Estimates, from a fitted model

# ML-estimated bandgap [electron-volts]; ML-estimated bulk modulus [GPa]; ML-estimated static dielectric constant
Sr<sub>2</sub>Al<sub>10</sub>O<sub>17</sub> | 6.3 122 8
Na<sub>6</sub>CuAs<sub>2</sub>S<sub>9</sub> | 2.1 27.4 9
TbGeNO<sub>2</sub> | 3.8 130 13
Tl<sub>2</sub>CdGe<sub>0.4</sub>Si<sub>0.6</sub>Te<sub>4</sub> | 0.9 21.8 25
MnHg<sub>3</sub>(TeI<sub>2</sub>)<sub>2</sub> | 2.0 19.6 13
In<sub>2</sub>GeTe | 0.37 46.2 18
Cu<sub>0.55</sub>Ga<sub>0.57</sub>Ge<sub>0.43</sub>S<sub>2</sub> | 2.5 58 9
LaNdF<sub>4</sub> | 1.9 70 11
Ba2AlBiSe5 | 1.9 41.2 21
NaGa<sub>3</sub>O<sub>5</sub> | 4.3 87 8
Sr<sub>0.36</sub>Mg<sub>0.64</sub>Ga<sub>2</sub>O<sub>4</sub> | 4.8 103 9
Zn<sub>0.04</sub>Cd<sub>0.96</sub>SiP<sub>2</sub> | 2.2 87 12
HgFe<sub>2</sub>S<sub>4</sub> | 0.8 43.4 16
Ti2W5O19 | 3.4 84 16
Ni<sub>2</sub>W<sub>3</sub>O<sub>8</sub> | 1.9 186 11
Ba<sub>0.64</sub>Sr<sub>0.36</sub>TiO<sub>3</sub> | 3.4 135 578